ML-r²SCAN+rVV10 gives the (121) face of GaAgGeSe4 (I-4) a specific surface energy of 0.59 J/m2.